Within an ML model of a learned potential, non-crystalline Si–Al–O–N (23.3 at.% Si, 15.5 at.% Al, 44.1 at.% O and 17.1 at.% N) is found to have a density of 2.70 g/cm³. Within an ML model of a learned potential, non-crystalline Ga–Ta–Al–O–N (15.7 at.% Ga, 12.7 at.% Ta, 9 at.% Al, 50.1 at.% O and 12.5 at.% N) is found to have a density of 5.50 g/cm³. non-crystalline Si–Ta–Ti–O (17.7 at.% Si, 10.7 at.% Ta, 3.2 at.% Ti and 68.5 at.% O) was studied in an ML model of a learned potential, where its density equals 3.90 g/cm³. Within an ML model of a learned potential, amorphous Mg56Sb44 oxynitride with 16% N is found to have a density of 4.27 g/cm³. Within an ML model of a learned potential, non-crystalline Si–La–Y–O (24.6 at.% Si, 6 at.% La, 4.6 at.% Y and 64.9 at.% O) is found to have a density of 3.34 g/cm³. amorphous Ga60Ti21Sr19 oxynitride with 22% N was studied in an ML model of a learned potential, where its density equals 4.36 g/cm³. Within an ML model of a learned potential, non-crystalline GeTeSe (atomic ratio Ge:Te:Se = 61:32:7) is found to have a density of 5.15 g/cm³. Within an ML model of a learned potential, non-crystalline GaGeSb (atomic ratio Ga:Ge:Sb = 49:22:29) is found to have a density of 5.15 g/cm³.